Estimated by a model fitted to DFT

1. rutile SnO2 in P42/mnm, pair made of a Mn substitutional on Sn and a Sb substitutional on Sn (Mn_Sn–Sb_Sn): surrogate hybrid DFT (HSE06) (remark: shallow levels aren't counted) transition level above valence band (+3/+2) 0.02 eV